## PbNb8O21 (#11)
ML-r2SCANh results
predicted band gap Eg: 3.37 eV